Machine-learning estimates, not calculations

Mg(10-10)/Co2Al9(101); ML-predicted r2SCAN+rVV10; work of separation 2.18 J/m²
TiGe2(111)/Ti6Ge5(110); ML-predicted r2SCAN+rVV10; work of separation 3.22 J/m²